Machine-learning estimates, not calculations

With ML-estimated r²SCAN+rVV10, we obtain for the AlB2-type ThNi2(10-11)/cubic BP(110) interface (remark: this method failed a lab check: work of separation) a work of separation W_sep of 2.75 J/m^2.
Calculations on the α2-Ti3Al(10-10)/monoclinic Ir4Si5(001) interface with ML-estimated r²SCAN+rVV10 yield a work of separation W_sep of 4.18 J/m^2.
Calculations on I-42d CuInTe2(110) on R-3m Bi2Te2Se(0001) with ML-estimated r²SCAN+rVV10 yield a work of separation W_sep of 0.18 J/m^2.
With ML-estimated r²SCAN+rVV10, we obtain for R-3m Bi(0001) on P21/c Ba2Bi2O5(10-1) (remark: this method failed a lab check: work of separation) a work of separation W_sep of 0.35 J/m^2.
With ML-estimated r²SCAN+rVV10, we obtain for the hexagonal TiB2(0001)/fcc Co(100) interface a work of separation W_sep of 5.6 J/m^2.
Calculations on Pm-3m Sc3InN(110) on P63/mmc Tm(0001) with ML-estimated r²SCAN+rVV10 yield a work of separation W_sep of 2.27 J/m^2.
Calculations on the D022 NbGa3(001)/monoclinic NdSe2(100) interface with ML-estimated r²SCAN+rVV10 (remark: this method failed a lab check: work of separation) yield a work of separation W_sep of 1.3 J/m^2.
With ML-estimated r²SCAN+rVV10, we obtain for the hexagonal Pd2Si(0001)/orthorhombic Si2N2O(100) interface (remark: this method failed a lab check: work of separation) a work of separation W_sep of 2.43 J/m^2.
With ML-estimated r²SCAN+rVV10, we obtain for Cmcm ZrGe2(010) on R-3m KYS2(10-11) (remark: this method failed a lab check: work of separation) a work of separation W_sep of 0.8 J/m^2.
Calculations on Fd-3m ScNi2(100) on P63/mmc Hf(0001) with ML-estimated r²SCAN+rVV10 yield a work of separation W_sep of 4.03 J/m^2.
With ML-estimated r²SCAN+rVV10, we obtain for the orthorhombic CsPbBr3(010)/rhombohedral KLuS2(10-14) interface a work of separation W_sep of 0.62 J/m^2.
With ML-estimated r²SCAN+rVV10, we obtain for P63/mmc BN(0001) on Fd-3m C(100) a work of separation W_sep of 1.22 J/m^2.